## Pnma TiSi(001) on C2 BaTi2O5(001)
ML-r²SCAN+rVV10 with HSE06 band edges results
remark: this method failed a lab check
electron Schottky barrier: 0.3 eV